Estimated by a model fitted to DFT

Fm-3m Th(111) on a P6/mmm ZrB2(10-11) substrate
functional: ML-r2SCAN+rVV10
ideal work of separation (W_sep): 2.95 J m⁻²

Pnma SrCaGe(100) on P-31m Li2ZrF6(10-10)
functional: ML-r2SCAN+rVV10
ideal work of separation (W_sep): 0.53 J m⁻²

Cmcm NiB(010) on a Pm-3m YAg(111) substrate
functional: ML-r2SCAN+rVV10
ideal work of separation (W_sep): 2.71 J m⁻²

Fm-3m TbAs(100) on R-3m MoB2(10-11)
functional: ML-r2SCAN+rVV10
ideal work of separation (W_sep): 2.38 J m⁻²

I-4 ZnGa2S4(100) on Fm-3m SrO(100)
functional: ML-r2SCAN+rVV10
ideal work of separation (W_sep): 0.37 J m⁻²

I41md NbAs(001) on Pm-3m FeCo(110)
functional: ML-r2SCAN+rVV10
ideal work of separation (W_sep): 4.63 J m⁻²

I41/a HfGeO4(001) on an Ibam Ba2ZnAs2(010) substrate
functional: ML-r2SCAN+rVV10
ideal work of separation (W_sep): 0.72 J m⁻²

TiN(001) on MoB2(01−12)
functional: ML-r2SCAN+rVV10
remark: this method has passed no lab check, and failed one on pairs that react
separation work: 2.09 J m⁻²

P6422 TaSi2(10-10) on a Fm-3m ThN(100) substrate
functional: ML-r2SCAN+rVV10
ideal work of separation (W_sep): 2.45 J m⁻²

P6/mmm LaGa2(10-12) on a P63/mmc BN(0001) substrate
functional: ML-r2SCAN+rVV10
remark: this method failed a lab check: work of separation
ideal work of separation (W_sep): 0.47 J m⁻²

Fm-3m Pt(111) on a Fm-3m LiCl(100) substrate
functional: ML-r2SCAN+rVV10
remark: this method failed a lab check: work of separation
ideal work of separation (W_sep): 0.56 J m⁻²

P42/mnm MoO2(001) on an I-42d SiO2(100) substrate
functional: ML-r2SCAN+rVV10
remark: this method failed a lab check: work of separation
ideal work of separation (W_sep): 1.56 J m⁻²

Pm-3m ScAl3(110) on I41/amd YSi2(001)
functional: ML-r2SCAN+rVV10
ideal work of separation (W_sep): 2.49 J m⁻²

Pnnm CrB4(001) on a P63/mmc Ti2GaC(0001) substrate
functional: ML-r2SCAN+rVV10
ideal work of separation (W_sep): 5.25 J m⁻²

Co(0001) on AlN(11−20)
functional: ML-r2SCAN+rVV10
remark: this method failed its lab check
separation work: 2.25 J m⁻²

Fdd2 Ag2O3(010) on an I41/a AgTcO4(001) substrate
functional: ML-r2SCAN+rVV10
ideal work of separation (W_sep): 1.03 J m⁻²